Approximate values from a learned model for real and hypothetical materials (not first-principles results)

When c-BN(110) contacted by Zr₅Pb₃ is calculated with ML-DFT (r2SCAN), the interface energy is 2.68 J/m². We ran ML-DFT (r2SCAN) on silicon(100) contacted by Ti₂Ga₃, with F segregation and found that its interface energy is 0.14 J/m². When Au2Pb on O-terminated diamond(111) is calculated with ML-DFT (r2SCAN), the interface energy is -1.11 J/m². When zinc telluride (001) contacted by cadmium is calculated with ML-DFT (r2SCAN), the interface energy is 0.21 J/m². We ran ML-DFT (r2SCAN) on gallium arsenide (110) contacted by Zr₃Cu₄Si₂ and found that its interface energy is 0.44 J/m². We ran ML-DFT (r2SCAN) on InAlAs₂(001) contacted by rhodium germanide and found that its interface energy is 0.94 J/m². When AuGa2 on Si(111) is calculated with ML-DFT (r2SCAN), the interface energy is 0.62 J/m². When zinc oxide (101̄0) contacted by rhodium is calculated with ML-DFT (r2SCAN), the interface energy is 2.13 J/m². When gallium antimonide (100) contacted by VPt is calculated with ML-DFT (r2SCAN), the interface energy is 0.72 J/m². We ran ML-DFT (r2SCAN) on CdZnTe₂(110) contacted by vanadium phosphide and found that its interface energy is 1.47 J/m². When Au5Sn on 4H-SiC(0001) is calculated with ML-DFT (r2SCAN), the interface energy is 1.18 J/m². When cadmium selenide (0001̄) contacted by cobalt aluminide is calculated with ML-DFT (r2SCAN), the interface energy is 1.00 J/m². We ran ML-DFT (r2SCAN) on 3C-SiC(100) contacted by yttrium dihydride and found that its interface energy is 1.69 J/m². When InGaP₂(001) contacted by Ti₂Cu₃ is calculated with ML-DFT (r2SCAN), the interface energy is -0.80 J/m². When cadmium selenide (101̄0) contacted by Pt₂Sn₃ is calculated with ML-DFT (r2SCAN), the interface energy is 0.69 J/m². When c-BN(110) contacted by CuAl is calculated with ML-DFT (r2SCAN), the interface energy is 3.49 J/m².